Estimates, from a fitted model

For each compound: ML-estimated formation energy [eV/atom]; ML-estimated highest zone-centre phonon frequency [cm⁻¹]
SrV | 0.20 235
Li2Eu | -0.03 267
Li3NaS2 | -1.5 383
LiAg2OF | -1.3 520
CSN | 0.50 2492
Nb0.67Mo0.33 | -0.09 262
HfSb0.0224N0.5376 | -1.4 533
Sr3Ca4Nb4Sn3O23 | -3.0 820
SbAu | -0.05 141
S3Pb | -0.32 490
NaMoO3 | -2.1 732
HfCu | -0.19 162
Ba3Al2As6H6O18 | -2.0 1576
AlOF | -3.7 787
Li15Ga4 | -0.19 396
K2Er3GeCl15 | -2.2 353
Ta0.1905V0.5715Ir2 | -0.48 218
Y5Co3 | -0.17 204
Al3O | -1.1 496
Sc0.85Yb0.15BO3 | -3.4 1341
InTeF | -1.4 301
LaAl3.1Ni1.9 (P6/mmm) | -0.59 372
K2AlPd2F13 | -2.3 672
InSe2 | -0.47 244